Machine-learning estimates for real and hypothetical materials

formula	space group	functional	predicted band gap [eV]
Ba3CuTa2O9	I4/mmm	ML-HSE06	3.35
Y2Sc3Si3Ge2Te15	P1	ML-HSE06	0.36
Co4 Ga1 Sn1 Zn2	No. 123	ML-HSE06	0.00
ordered Ba1.5Ca0.5NiO3	No. 143	ML-HSE06	3.64